A machine-learned model estimated all of the following values to approximate the stated functional; they are not calculations or measurements. Some random noise has been added.

Turning to the Pd_Ge substitutional defect paired with a single La atom replacing Si at nearest-neighbour distance in SiGe, ordered as zinc blende (the real alloy is random), the estimated HSE06 pair dissociation energy (energy needed to split the neutral pair into isolated neutral defects) amounts to about 1.86 eV.
The predicted incremental interstitial binding energy for one Ni atom in an interstitial position attached to a monovacancy with one P substituted in its first shell in Ge (remark: all defects neutral), using estimated HSE06, is 3.6 eV.
The estimated HSE06 data give the incremental binding energy (separate cluster and interstitial minus the combined complex, all neutral) for a single vanadium interstitial held at a cluster of three Te substituted next to a vacancy in Ge (Fd-3m) as about 1.29 eV.
The estimated HSE06 incremental interstitial binding energy for Fe at an interstitial site bound to the Si4V complex in germanium (remark: all defects neutral) is 4.7 eV.
Question: For a single Ni interstitial attached to a vacancy with four As on neighbouring lattice sites in silicon, what is the sequential binding energy (energy with which the preformed neutral cluster holds one further neutral interstitial) in estimated HSE06? Answer: 2.2 eV.
The binding energy (energy released when two neutral defects form a neutral pair) that estimated HSE06 assigns to the 1NN complex of C on the Ge sublattice with Mn substituting for Ge in Ge (Fd-3m) is 0.81 eV.
For the neutral-pair binding energy (positive when the pair is more stable than its separate neutral parts) of SiGe (F-43m) containing the Na interstitial and Sc substituting for Ge as nearest neighbours, estimated HSE06 yields 1.58 eV.
The estimated HSE06 functional places the binding energy (energy released when two neutral defects form a neutral pair) for a single B atom replacing Si and the Fe_i defect in adjacent positions in the SiGe lattice at 1.20 eV.
What does estimated HSE06 give for the neutral-state binding energy of one Cr atom in place of a host Ge atom with the Pd interstitial as its nearest neighbour in Ge (Fd-3m)? 1.2 eV.
With estimated HSE06, the capture energy (drop in energy on adding one neutral interstitial to the neutral cluster) for interstitial Co bound to a vacancy with two Mg on neighbouring lattice sites in germanium is 1.68 eV.
